Estimated by a model fitted to DFT

formula, theory, remark, work of separation [J/m^2]
molybdenum disilicide (110) (I4/mmm)/niobium phosphide (001) (I41md), estimated r2SCAN+rVV10, -, 4.57
GST(0001) (P-3m1)/Ge2As2Te5(0001) (P-3m1), estimated r2SCAN+rVV10, -, 0.34
tantalum nitride (10-11) (P-62m)/CuBSe2(101) (I-42d), estimated r2SCAN+rVV10, this method failed a lab check: work of separation, 2.21
Fd-3m Fe3O4(111) on P-3m1 Cs2PtC2(10-10), estimated r2SCAN+rVV10, this method failed a lab check: work of separation, 0.93
Pnma TiSi(210) on Pnma Mg2SiO4(010), estimated r2SCAN+rVV10, this method failed a lab check: work of separation, 1.54
Fm-3m PtIn2(111) on Im-3m Mo(110), estimated r2SCAN+rVV10, -, 2.68
nickel(111) (Fm-3m)/molybdenum ditelluride (001) (P21/m), estimated r2SCAN+rVV10, -, 1.55
Ni3Sn4(20-1) (C2/m)/YGe3(010) (Cmcm), estimated r2SCAN+rVV10, -, 2.41
hafnium diboride (11-20) (P6/mmm)/TaNi3(010) (Pmmn), estimated r2SCAN+rVV10, -, 5.17
BaAu2P4(011) (Fddd)/tin diselenide (0001) (P-3m1), estimated r2SCAN+rVV10, -, 0.48
VTc(100) (Pm-3m)/AuSn4(010) (Ccce), estimated r2SCAN+rVV10, -, 3.4
Cmcm ZrSi(010) on P21/c Ca3WO6(010), estimated r2SCAN+rVV10, this method failed a lab check: work of separation, 1.41
R-3m PdCoO2(0001) on R-3m RbPrSe2(10-14), estimated r2SCAN+rVV10, this method failed a lab check: work of separation, 1.91
Fm-3m ScSe(100) on Cmcm NaAlF4(010), estimated r2SCAN+rVV10, this method failed a lab check: work of separation, 0.18
TbZn(110) (Pm-3m)/scandium digermanide (010) (Cmcm), estimated r2SCAN+rVV10, -, 2.44
lanthanum hexaboride (111) (Pm-3m)/SrMg(100) (Pm-3m), estimated r2SCAN+rVV10, -, 1.4